Estimates, from a fitted model

ML-estimated transverse velocity [km/s]:
KYbZnTe3 is 1.52
Ca2Ta2S7 (Cmcm) is 2.61
Ho4GaSbSe9 is 2.02
Yb0.1Pr0.9 is 1.50
Ti2IrPd is 2.15
Sn0.81Ti0.19 (P6_3/mmc) is 2.19
La0.2Nd0.8 is 1.61
Te0.08Ti1.92NiP5 (Pnma) is 4.33
Hf0.97Zr0.03 is 2.09
Ba2Ge0.8Ti0.2F8 is 2.09
ZnSnTe3 is 1.57
Zn0.7326Co0.0074Fe0.18Ca0.08Al1.99O4 (Fd-3m) is 4.84
Cu2.96Ag0.04YSe4 is 1.88
TiAl0.1182B1.8518 (P6/mmm) is 7.4
Ru0.05Rh0.95 is 3.52
CrCdCuS3 is 2.44